Pnma Cs2S(100) on Pm-3n Mo3Ga(100) by ML-r2SCAN+rVV10 (remark: this method failed a lab check) -> work of separation 1.0 J/m²
protactinium(110) [I4/mmm] on top of TaVO5(100) [Pnma] by ML-r2SCAN+rVV10 (remark: this method failed a lab check) -> work of separation 2.3 J/m²